formula & functional & remark & Young's modulus [GPa] \\
\hline
amorphous Ge52W37Nb11 oxide & ML-r²SCAN+rVV10 & a learned potential made the glass & 39.3 \\
non-crystalline Si–K–O (32.8 at.% Si, 1 at.% K and 66.2 at.% O) & ML-r²SCAN+rVV10 & a learned potential made the glass & 65 \\
non-crystalline GeAsSbTe (atomic ratio Ge:As:Sb:Te = 59:4:10:27) & ML-r²SCAN+rVV10 & a learned potential made the glass & 43.6 \\
a-FeNiB (atomic ratio Fe:Ni:B = 75:16:9) & ML-r2SCAN & a learned potential made the glass; the modulus is about 15% above a fully relaxed glass's & 148 \\